amorphous La36Mg33Ta23Si8 oxide by ML-hybrid DFT (HSE06) (remark: a learned potential made the glass) => estimated gap with tail states 5.17 eV